Rough figures, taken from calculations and perturbed at random

formula, space group, system, theory, remark, result
monoclinic HfO2, -, Zr_Hf-Ba_Hf complex, approximate HSE06, the host may rearrange around Ba_Hf–Zr_Hf(+1); a lower state of Ba_Hf–Zr_Hf(+1) may be missing; the host may rearrange around Ba_Hf–Zr_Hf(0), (+/0) charge transition level below the CBM 5.22 eV
α-quartz SiO2, "P3221, #154", Sn_Si-Ge_Si complex, approximate HSE06, -, (0/-) charge transition level below the CBM 1.61 eV